# Values estimated by a neural network for real and hypothetical materials (not simulated directly)

ML-r2SCAN+rVV10 run on IrO2 (110)–monolayer Bi2Se3 interface finished: unrelaxed work of separation W_sep = 1.1 J m-2
ML-r2SCAN+rVV10 run on 52.9SiO2–17.6K2O–29.4MgO glass (mol%) (remark: a learned potential made the glass) finished: formation energy = -2.9 eV per atom